Machine-learning estimates, not calculations

Crystal & Method & Remark & Work of separation [J/m²] \\
\hline
P4$_{1}$32 Ta$_{3}$Al$_{2}$C(100) covered by Pm$\bar{3}$m LaPb$_{3}$(100) & ML-r2SCAN+rVV10 & - & 2.6 \\
I4/mmm ZrAl$_{3}$(101) covered by Cmcm HfGe$_{2}$(010) & ML-r2SCAN+rVV10 & - & 2.7 \\
P4/mmm FePt(101) covered by P6$_{3}$/mmc Ru(0001) & ML-r2SCAN+rVV10 & - & 5 \\
CoSi(110)–Rh(001) interface & ML-r2SCAN+rVV10 & this method has passed no lab check, and failed one on pairs that react & 4.3 \\
I4$_{1}$/amd Sn(110) covered by P4/mbm YB$_{4}$(110) & ML-r2SCAN+rVV10 & - & 2.5 \\
P$\bar{3}$m1 Nd$_{2}$O$_{2}$S(0001) covered by P6$_{3}$/mmc Sc$_{2}$O$_{2}$S(0001) & ML-r2SCAN+rVV10 & - & 0.8 \\
I4/mmm TiAl3(101) on P63/mmc Pm(0001) & ML-r2SCAN+rVV10 & - & 2.7 \\
P6$_{3}$mc AlN(0001)A covered by R$\bar{3}$m Y$_{2}$C(0001) & ML-r2SCAN+rVV10 & this method failed a lab check: work of separation & 3.4 \\
I4$_{1}$md TaP(001) covered by P6$_{3}$/mmc Ti$_{3}$Al(10$\bar{1}$0) & ML-r2SCAN+rVV10 & - & 4.7 \\
P4mm BaTiO$_{3}$(100) covered by Fd$\bar{3}$m Ge(111) & ML-r2SCAN+rVV10 & - & 0.9 \\
C2/m Ga$_{4}$GeO$_{8}$(20$\bar{1}$) covered by Pm$\bar{3}$m PdCu$_{3}$(111) & ML-r2SCAN+rVV10 & this method failed a lab check: work of separation & 0.8 \\
I41md NbAs(101)/Fm-3m Tl2PtCl6(111) & ML-r2SCAN+rVV10 & this method failed a lab check: work of separation & 1.1 \\